Estimates, from a fitted model

Columns: ML-estimated elastic constant C11 [GPa]; ML-estimated atomic volume Ω [Å³]
HoNi₂Si₂C: 260, 13.4
TiMnIn₂S₆: 86, 21
Ir₀.₉₁Pb₀.₀₉O₂: 375, 11.1
Sc₀.₅Zr₀.₂F₃.₈ (Pm3̄m): 38.8, 15.1
Pd₀.₅₉Yb₀.₄₁ (Fm3̄m): 152, 18.8
LaNi₄As₁₂: 195, 17.7
Cs₁.₁₇Rb₀.₈₃: 3.55, 103
KMgScF₆: 119, 14.1
Zr₀.₈₃₇Hf₀.₀₉₃Se₂: 116, 25
Mo₃.₉₅Pd₄.₀₅: 398, 14.9
Cs₀.₀₈Rb₀.₉₂: 3.60, 92
FeIrNi: 290, 12.6
SrBi₂S₄: 56, 26
Zn₀.₇₄Fe₀.₁₈Mg₀.₀₈Ga₀.₀₃Al₁.₉₆O₄: 289, 9.6
AlO₄V: 253, 11.5
Mg6TiSi3O14: 227, 10.5
Y0.81La0.19 (P63/mmc): 64, 34
Ir₀.₉Ru₀.₁: 585, 14.1
Gd₃Si₄Ni₂₉B₁₀ (P4/nmm): 281, 10.9
MnMgCu₂: 104, 14.3
CsCl-type YPd: 131, 21
SiPb3Pt: 100, 24
P₀.₈₂As₀.₁₈: 148, 20
HfMnCr: 211, 14.9